Estimates for ideal, clean interfaces

- rhombohedral KLuS2(10-14)/β-PbF2(110) junction: ML-estimated r2SCAN+rVV10 work of separation W_sep 0.79 J m-2
- Pm-3m Ni3Ge(100) on C2/c NdB3O6(10-1): ML-estimated r2SCAN+rVV10 (remark: this method failed a lab check: work of separation) work of separation W_sep 1.17 J m-2
- tetragonal AlInP2(112) [zincblende (110)]/tetragonal AgInS2(110) junction: ML-estimated r2SCAN+rVV10 work of separation W_sep 1.57 J m-2
- P63/mmc AuSn(0001) on Fm-3m TaC(100): ML-estimated r2SCAN+rVV10 work of separation W_sep 1.63 J m-2
- orthorhombic ZrPtGe(001)/monoclinic B4C(010) junction: ML-estimated r2SCAN+rVV10 (remark: this method failed a lab check: work of separation) work of separation W_sep 3.7 J m-2
- P6/mmm NbB2(10-11) on P42/nmc HfO2(100): ML-estimated r2SCAN+rVV10 (remark: this method failed a lab check: work of separation) work of separation W_sep 1.57 J m-2
- RuAl(110) on NbC(001) (rock salt structure): ML-estimated r2SCAN+rVV10 (remark: this method has passed no lab check, and failed one on pairs that react) work of separation W_sep 2.98 J m-2
- orthorhombic Sc2Se3(001)/monoclinic Cu2GeSe3(010) junction: ML-estimated r2SCAN+rVV10 work of separation W_sep 1 J m-2
- TaN(10-10) (P-6m2)/rhombohedral La4Ti3O12(0001) junction: ML-estimated r2SCAN+rVV10 (remark: this method failed a lab check: work of separation) work of separation W_sep 0.69 J m-2
- hexagonal ZrB2(10-11)/hexagonal NbSi2(0001) junction: ML-estimated r2SCAN+rVV10 work of separation W_sep 3.52 J m-2
- Pm-3m TiRu(100) on R-3m KLaTe2(01-12): ML-estimated r2SCAN+rVV10 (remark: this method failed a lab check: work of separation) work of separation W_sep 1.53 J m-2
- bct Pa(110)/tetragonal Cu2ZnGeSe4(101) junction: ML-estimated r2SCAN+rVV10 (remark: this method failed a lab check: work of separation) work of separation W_sep 3.15 J m-2
- AlB2-type ThNi2(10-10)/TiSi2(010) (Fddd) junction: ML-estimated r2SCAN+rVV10 work of separation W_sep 4.73 J m-2
- I4/mmm Pt2Si(112) on Cmce CoGe2(201): ML-estimated r2SCAN+rVV10 work of separation W_sep 2.6 J m-2
- cubic Ba3SnO(110)/monoclinic CoGe(001) junction: ML-estimated r2SCAN+rVV10 work of separation W_sep 1.75 J m-2
- hexagonal Tc(0001)/rhombohedral ZnTiO3(0001) junction: ML-estimated r2SCAN+rVV10 (remark: this method failed a lab check: work of separation) work of separation W_sep 1.51 J m-2